Machine-learning estimates for possibly hypothetical materials (not calculations).

When bilayer LuBiSe3 is calculated with ML-r²SCAN+rVV10 (remark: this method failed a lab check), the work of separation W_sep is 0.282 J/m².